Estimates from a network trained on simulations for real and hypothetical materials.

Compound; Space group; Theory; Estimated band gap [eV]
Mg2CdC; P-3m1, trigonal; ML-DFT (r2SCAN); 0.00